Machine-learning estimates, not calculations

estimated DFT-HSE06 gives a pair made of silicon substituting for aluminum and interstitial sodium in wurtzite aluminum nitride in P6$_{3}$mc, #186 a binding energy of the complex for Si$_{\mathrm{Al}}^{-}$ + Na$_{\mathrm{i}}^{+}$ -> (Si$_{\mathrm{Al}}$–Na$_{\mathrm{i}}$)$^{0}$ (energy released on pairing) of 1.47 eV.
estimated DFT-HSE06 predicts that Mn on Sn's site next to Sb on Sn's site in rutile SnO2 in P42/mnm has a binding energy of the complex for Mn$_{\mathrm{Sn}}^{0}$ + Sb$_{\mathrm{Sn}}^{+}$ -> (Mn$_{\mathrm{Sn}}$–Sb$_{\mathrm{Sn}}$)$^{+}$ (energy released on pairing) of 0.13 eV.
surrogate DFT-HSE06 predicts that Ta on Hf's site next to Zr on Hf's site in HfZrO4 in Pc (an ordered alloy) has a binding energy of the complex for neutral defects (energy released on pairing) of 0.05 eV.
ML-estimated DFT-HSE06 predicts that a pair made of boron substituting for silicon and interstitial oxygen in low quartz (silica) has a binding energy of the complex for B$_{\mathrm{Si}}^{0}$ + O$_{\mathrm{i}}^{0}$ -> (B$_{\mathrm{Si}}$–O$_{\mathrm{i}}$)$^{0}$ (energy released on pairing) of 1.99 eV.
surrogate DFT-HSE06 gives Be on Al's site next to interstitial O in alpha-Al2O3 in R-3c a binding energy of the complex for Be$_{\mathrm{Al}}^{+}$ + O$_{\mathrm{i}}^{+}$ -> (Be$_{\mathrm{Al}}$–O$_{\mathrm{i}}$)$^{2+}$ (energy released on pairing) of 1.21 eV.
estimated DFT-HSE06 predicts that a pair made of substitutional aluminum and interstitial sodium in c-silicon has a binding energy of the complex for Al$_{\mathrm{Si}}^{-}$ + Na$_{\mathrm{i}}^{+}$ -> (Al$_{\mathrm{Si}}$–Na$_{\mathrm{i}}$)$^{0}$ (energy released on pairing) of 0.57 eV.
estimated DFT-HSE06 gives a pair made of palladium substituting for silicon and scandium substituting for silicon in 4H-silicon carbide in P6$_{3}$mc, #186 a binding energy of the complex for Pd$_{\mathrm{Si}}^{-}$ + Sc$_{\mathrm{Si}}^{-}$ -> (Pd$_{\mathrm{Si}}$–Sc$_{\mathrm{Si}}$)$^{2-}$ (energy released on pairing) of -0.34 eV.
ML-predicted DFT-HSE06 predicts that a pair made of gallium substituting for oxygen and lutetium substituting for magnesium in B1 magnesium oxide has a binding energy of the complex for neutral defects (energy released on pairing) of 3.6 eV.